Surrogate-model predictions

* film of I4_1/amd Mo2N (100) on R-3c Fe2O3 (01-12): ML-predicted r2SCAN+rVV10 (remark: this method failed a lab check: work of separation) interface separation energy 1.83 J/m^2
* film of Pm-3m YbIn (110) on Pnnm PtGe2 (101): ML-predicted r2SCAN+rVV10 interface separation energy 2.19 J/m^2
* film of Pm-3m YMg (100) on P6/mmm TiB2 (10-11): ML-predicted r2SCAN+rVV10 interface separation energy 2.8 J/m^2
* film of Fd-3m MgRh2O4 (110) on Fm-3m LiI (110): ML-predicted r2SCAN+rVV10 interface separation energy 1.48 J/m^2
* film of I4/mmm TiH2 (101) on P6_3/mcm Hf5Al3N (0001): ML-predicted r2SCAN+rVV10 interface separation energy 2.69 J/m^2
* Ga (010)–corundum-structured In2O3 (0001) interface: ML-predicted r2SCAN+rVV10 (remark: this method failed a lab check: a work of adhesion's change between two substrates) work of interfacial separation per unit area 1.73 J/m^2
* Fd-3m LaPt2(111) on Pm-3m TiRu(111): ML-predicted r2SCAN+rVV10 interface separation energy 3.47 J/m^2
* TiAl(101) on TiSi2(001) (C49 structure): ML-predicted r2SCAN+rVV10 (remark: this method has passed no lab check, and failed one on pairs that react) work of interfacial separation per unit area 3.3 J/m^2
* film of P-3m1 SrZn2P2 (0001) on R-3m BaSiF6 (11-20): ML-predicted r2SCAN+rVV10 interface separation energy 0.32 J/m^2
* film of I4_1/a CaWO4 (112) on P3_221 CaIr2P2 (10-10): ML-predicted r2SCAN+rVV10 interface separation energy 1.1 J/m^2
* P-31c Ti6O(10-10) on P63/mmc Ru(10-11): ML-predicted r2SCAN+rVV10 interface separation energy 5.41 J/m^2
* film of Pm-3n Nb3Au (100) on P4/mmm PdHg (101): ML-predicted r2SCAN+rVV10 interface separation energy 2.85 J/m^2